Neural-network predictions (not first-principles results).

We ran ML-r2SCAN on CaSi2O5 (Cmcm, #63) and found that its CBM effective mass is 0.48 mₑ. When Ba3Gd(BO3)3 (R-3, #148) is calculated with ML-r2SCAN, the CBM effective mass is 12.0 mₑ. When LaMgCuP2 (P3m1) is calculated with ML-r2SCAN, the CBM effective mass is 0.54 mₑ. We ran ML-r2SCAN on MgIn2SiO4 (Cm, #8) and found that its CBM effective mass is 0.44 mₑ. When H23Au2C26N9 (F23, #196) is calculated with ML-r2SCAN+rVV10, the CBM effective mass is 4.0 mₑ. We ran ML-r2SCAN on SrMg(TeO4)2 (P-3m1) and found that its CBM effective mass is 0.50 mₑ. We ran ML-r2SCAN on Rb2V5Sb5S16 (P4/mcc, #124) and found that its CBM effective mass is 5.0 mₑ. We ran ML-r2SCAN+rVV10 on BaLaCuO3 (Cmcm, #63) and found that its CBM effective mass is 0.97 mₑ. When NaRbPdF6 (P3m1, #156) is calculated with ML-r2SCAN, the CBM effective mass is 8.1 mₑ. We ran ML-r2SCAN on Cu4WO5 (Pma2, #28) and found that its CBM effective mass is 1.25 mₑ. We ran ML-HSE06 with spin-orbit coupling where it matters on Ca2SnIrO6 (P1) and found that its CBM effective mass is 6.2 mₑ. We ran ML-r2SCAN+rVV10 on AsTeAt (P3m1, #156) and found that its CBM effective mass is 0.187 mₑ. We ran ML-r2SCAN on Ac4Yb2FeBiO12 (Fm-3m, #225) and found that its CBM effective mass is 26.8 mₑ. We ran ML-r2SCAN on C3H10N10O2 (P-1, #2) and found that its CBM effective mass is 10.9 mₑ. When Y2Te2S (Cmcm) is calculated with ML-r2SCAN, the CBM effective mass is 0.50 mₑ. We ran ML-r2SCAN on SrIn4S7 (Pmmn) and found that its CBM effective mass is 0.28 mₑ. We ran ML-r2SCAN on RbTlF4 (Pbcm, #57) and found that its CBM effective mass is 0.70 mₑ. We ran ML-r2SCAN on Ir4Ge3Sb6Te3 (R-3) and found that its CBM effective mass is 0.49 mₑ. We ran ML-r2SCAN on U2WI6O6 (Pnma) and found that its CBM effective mass is 12.1 mₑ. When CuTiO3 (C2/m, #12) is calculated with ML-r2SCAN+rVV10, the CBM effective mass is 4.5 mₑ. When Rb4NiO3 (R-3m, #166) is calculated with ML-r2SCAN, the CBM effective mass is 6.1 mₑ. We ran ML-r2SCAN on La4GaFe5O15 (P2/c, #13) and found that its CBM effective mass is 6.6 mₑ. We ran ML-HSE06 with spin-orbit coupling where it matters, over all directions on NaMg2MnBe4H13Ir (P3m1, #156) and found that its CBM effective mass is 1.11 mₑ. We ran ML-r2SCAN+rVV10 on Cs2SrCd2P8S22 (P1) and found that its CBM effective mass is 2.23 mₑ.